| formula | theory | remark | barrier height ΦBn [eV] |
|---|---|---|---|
| hexagonal zinc(0001) contact to orthorhombic copper antimony disulfide (001) | ML-r²SCAN+rVV10 with HSE06 band edges | this method failed a lab check | 0.4 |